Learned estimates of DFT results for materials that may not exist (not calculations)

We ran ML-r²SCAN+rVV10 on C6H6F2N2O (P-1) and found that its modulus of rigidity (G) is 6.4 GPa. When Fd-3m MgSc2S4(110) deposited on Fd-3m ZnGa2O4(110) is calculated with ML-r²SCAN+rVV10 with HSE06 band edges, the valence band offset of the film with respect to the substrate is 1.73 eV. When the I4/mmm TiGa3(001)/P-3m1 Nd2O3(0001) interface is calculated with ML-r²SCAN+rVV10 with HSE06 band edges (remark: this method failed a lab check; 4f levels left out), the Schottky barrier Φn is 1.58 eV. We ran ML-r²SCAN+rVV10 on Na4In3AlS8 (R-3m) and found that its mh* is 1.13 m_0. We ran ML-r²SCAN and r²SCAN+rVV10 on Sn4Hg4Sb3As2P3 (P212121) and found that its electronic part of the relative permittivity (εel) is 20.1. We ran ML-r2SCAN meta-GGA on a-Fe43Co30B22Zr5 (remark: a learned potential made the glass) and found that its formation energy per atom is -0.03 eV per atom. We ran ML-r2SCAN meta-GGA on Ti0.56Ta0.33Cu0.11 metallic glass (remark: a learned potential made the glass) and found that its formation energy per atom is 0.13 eV per atom. We ran ML-r2SCAN meta-GGA on the neutral oxygen vacancy in Sr3SiC2O4 (Pnma) (O-rich) and found that its defect formation energy is 5.91 eV.